Machine-learning estimates, not calculations

[ML-HSE06] HfO2 in Pca21, +1 state of W on interstitial sites, polar orthorhombic: migration enthalpy = 2.6 eV
[ML-estimated r2SCAN] GaN in P63mc, interstitial Cr diffusion, wurtzite, charge +2: migration energy = 1.49 eV
[surrogate DFT-r2SCAN] zinc-blende ZnTe in F-43m, diffusion of interstitial vanadium, +2 charge state: migration barrier = 1.25 eV
[estimated HSE06] Y3Al5O12 in Ia-3d, Ca migration by the interstitial mechanism, garnet, charge +2: migration barrier = 0.88 eV